| crystal | symmetry | theory | remark | result |
|---|---|---|---|---|
| tetragonal Cd47MnSc16(1 0 0) surface | I4/mmm, No. 139 | ML-r²SCAN | - | γ_surf 0.99 J m⁻² |
| Nb(110)/SrVO3(110) | - | ML-r²SCAN+rVV10 | this method failed a lab check | separation work 2.60 J m⁻² |